Crystal, Symmetry, System, Functional, Remark, Result
Pnnm CuSe2(010) on I-42m Ag2ZnSnS4(001), -, -, ML-r2SCAN+rVV10 with HSE06 band edges, this method failed a lab check, ΦBn 0.88 eV
"melt-quenched amorphous Al–Ge–Te–Se (7 at.% Al, 14 at.% Ge, 26 at.% Te and 53 at.% Se)", -, -, ML-HSE06, a learned potential made the glass, estimated Eg (without band tails) 1.82 eV
Mg₄Zr₇In₆Fe₂Rh₈, I4̄m2, (114) facet, ML-r2SCAN, -, electron work function 4.02 eV
Fm-3m PbTe(100) on Pnma Ba3GeO(010), -, -, ML-r2SCAN+rVV10 with HSE06 band edges, -, valence band discontinuity ΔEv (positive if higher in PbTe) -1.00 eV
ethylene glycol (C₂H₆O₂), -, -, ML-HSE06, -, estimated Eg 7.64 eV
NbNF₂, Cmc2₁, -, ML-r2SCAN+rVV10, without LO-TO splitting, highest-frequency Γ mode without LO–TO splitting 1030 cm^-1
CdBeTe₂, Pmc2₁, "(010) facet, from the bulk band edges", ML-r2SCAN, -, ionization potential (IP) 5.18 eV
Tb(SeH)Se, P2₁/m, -, ML-r2SCAN, -, rigidity modulus 19.5 GPa
SnY₂Te₄, R3̄m, -, ML-r2SCAN+rVV10, without LO-TO splitting, highest-frequency Γ mode without LO–TO splitting 174 cm^-1
Ag2Zn2O5, P42mc, "interstitial Ag, in the growth that favours it most", ML-r2SCAN with HSE06 band edges, further charges may be stable, E_form (EF at midgap) 1.21 eV
Pt₂B(0001) deposited on CsPbF₃(100), -, -, ML-r2SCAN+rVV10, this method failed a lab check, separation work 0.65 J m⁻²
iron antimonate, Cmmm, "(010) facet, from the bulk band edges", ML-r2SCAN+U, -, ionization potential (IP) 8.03 eV
junction between Ge₀.₈₇₅Sn₀.₁₂₅ and Si₀.₈₁₂₅Ge₀.₁₈₇₅ grown on Si₀.₅₆₂₅Ge₀.₄₃₇₅(001), -, -, ML-HSE06 with spin–orbit coupling, this method failed a lab check, valence band discontinuity ΔEv (positive if higher in Ge₀.₈₇₅Sn₀.₁₂₅) 0.99 eV
GaAs0.375Sb0.625/AlAs0.25Sb0.75 on GaSb(001), -, -, ML-HSE06 with spin–orbit coupling, this method failed a lab check, conduction band discontinuity ΔEc (positive if higher in AlAs₀.₂₅Sb₀.₇₅) 0.67 eV
NaGa₉, P4/nmm, -, ML-r2SCAN, -, B0 50.9 GPa
VGa₂Al, I4̄m2, -, ML-HSE06, -, estimated Eg 0.00 eV
Ce₉Nb₁₆C₃N₄, I4/mmm, -, ML-r2SCAN, -, B0 120 GPa
Ba₃Al₃N₅, P1̄, -, ML-r2SCAN, without LO-TO splitting, highest-frequency Γ mode without LO–TO splitting 740 cm^-1
a-SiO₂/a-HfO₂ interface with Be–Lu oxide interlayer (cation ratio 75:25), -, -, ML-r2SCAN, a learned potential made the glass; this method failed a lab check; the HfO2 is largely crystalline, ΔVth -0.034 V
I4/mmm NbPd3(001) on P-4m2 Si3Ge(210) [diamond structure (310)], -, -, ML-r2SCAN+rVV10, this method failed a lab check, separation work 3.68 J m⁻²
La₄YSb₅, I4/m, "pair of Sb_Y and Y_Sb antisite defects, charge: 0", ML-r2SCAN, -, formation energy of a close antisite pair 4.90 eV
C₈H₆N₂O₄, C222₁, -, ML-r2SCAN+rVV10, -, hole effective mass mh* 4.6 m0
La₆Sb₂AsS₃, Cmm2, -, ML-r2SCAN+rVV10, -, free-carrier plasma frequency 2.89 eV
"hafnium silicon calcium lanthanum oxynitride glass (Si/(Hf+Si+Ca+La) = 0.35, Ca/(Hf+Si+Ca+La) = 0.21, La/(Hf+Si+Ca+La) = 0.05, N/(N+O) = 0.13)", -, -, ML-r2SCAN+rVV10, a learned potential made the glass, formation energy -3.14 eV per atom